A fitted model's guesses (not first-principles results).

We ran ML-r2SCAN on LaCo4Sn (F-43m) and found that its optical absorption per unit volume of a small spherical particle in water between 700 and 1350 nm is 3.57 μm²/μm³.
When SrCu3Ag4Au18 (Cmcm) is calculated with ML-r2SCAN, the optical absorption per unit volume of a small spherical particle in water between 700 and 1350 nm is 2.46 μm²/μm³.
When Ge3Ba4In2 (P1) is calculated with ML-r2SCAN, the optical absorption per unit volume of a small spherical particle in water between 700 and 1350 nm is 4.78 μm²/μm³.
When Ge3 Sr5 (I4/mcm) is calculated with ML-r2SCAN, the optical absorption per unit volume of a small spherical particle in water between 700 and 1350 nm is 3.15 μm²/μm³.
We ran ML-r2SCAN on Fe3CuAsPt5 (P4/mmm) and found that its optical absorption per unit volume of a small spherical particle in water between 700 and 1350 nm is 4.36 μm²/μm³.
When Er3 Ge3 Ni1 (P-6m2) is calculated with ML-r2SCAN, the optical absorption per unit volume of a small spherical particle in water between 700 and 1350 nm is 6.17 μm²/μm³.
When Ir2 Pb1 Rh2 Tb1 Y3 (Pmmm) is calculated with ML-r2SCAN, the optical absorption per unit volume of a small spherical particle in water between 700 and 1350 nm is 5.27 μm²/μm³.
We ran ML-r2SCAN on Mn4Hf (Imm2) and found that its optical absorption per unit volume of a small spherical particle in water between 700 and 1350 nm is 4.37 μm²/μm³.
We ran ML-r2SCAN on Au7 Zn2 (P-3m1) and found that its optical absorption per unit volume of a small spherical particle in water between 700 and 1350 nm is 0.92 μm²/μm³.
We ran ML-r2SCAN on Al1 Nb2 Pt2 (Cmmm) and found that its optical absorption per unit volume of a small spherical particle in water between 700 and 1350 nm is 4.14 μm²/μm³.
We ran ML-r2SCAN on Au1 Sr4 Zr5 (P4/mmm) and found that its optical absorption per unit volume of a small spherical particle in water between 700 and 1350 nm is 5.84 μm²/μm³.
When La8Sc4As3C3S6 (P2/m) is calculated with ML-r2SCAN, the optical absorption per unit volume of a small spherical particle in water between 700 and 1350 nm is 6.20 μm²/μm³.
We ran ML-r2SCAN on Mn2 Ru5 W1 (I4/mmm) and found that its optical absorption per unit volume of a small spherical particle in water between 700 and 1350 nm is 2.69 μm²/μm³.
When C5 In14 Sc3 Se1 (P-3m1) is calculated with ML-r2SCAN, the optical absorption per unit volume of a small spherical particle in water between 700 and 1350 nm is 3.85 μm²/μm³.
We ran ML-r2SCAN on Ba2 Pd3 Zn1 (Cmcm) and found that its optical absorption per unit volume of a small spherical particle in water between 700 and 1350 nm is 7.79 μm²/μm³.
We ran ML-r2SCAN on Ni2CoZn4 (I4/mmm) and found that its optical absorption per unit volume of a small spherical particle in water between 700 and 1350 nm is 4.41 μm²/μm³.
When Ba4 Ca4 Ga5 (C2221) is calculated with ML-r2SCAN, the optical absorption per unit volume of a small spherical particle in water between 700 and 1350 nm is 6.37 μm²/μm³.
We ran ML-r2SCAN on As2 Ge1 Sc4 Se1 (I-4m2) and found that its optical absorption per unit volume of a small spherical particle in water between 700 and 1350 nm is 5.77 μm²/μm³.
When Hf8Zr3V9Ge4 (P63/mmc) is calculated with ML-r2SCAN, the optical absorption per unit volume of a small spherical particle in water between 700 and 1350 nm is 4.07 μm²/μm³.
When As1 Ga4 Se2 Si1 (P2/m) is calculated with ML-r2SCAN, the optical absorption per unit volume of a small spherical particle in water between 700 and 1350 nm is 6.56 μm²/μm³.
When Al2 La3 Zn1 (P-3m1) is calculated with ML-r2SCAN, the optical absorption per unit volume of a small spherical particle in water between 700 and 1350 nm is 3.73 μm²/μm³.
We ran ML-r2SCAN on B6 Ir1 Mg2 (Pbam) and found that its optical absorption per unit volume of a small spherical particle in water between 700 and 1350 nm is 2.80 μm²/μm³.
When HfIrY3 (Pnma) is calculated with ML-r2SCAN, the optical absorption per unit volume of a small spherical particle in water between 700 and 1350 nm is 5.97 μm²/μm³.
When Fe5 Ge4 Yb3 (Immm) is calculated with ML-r2SCAN, the optical absorption per unit volume of a small spherical particle in water between 700 and 1350 nm is 5.69 μm²/μm³.